# Properties predicted by machine learning for real and hypothetical materials

Calculations on the (010) surface plane of CaAlO(PO4) [P-1, triclinic] (from the bulk band edges) with ML-hybrid DFT (HSE06) yield an ionization potential of 8.51 eV.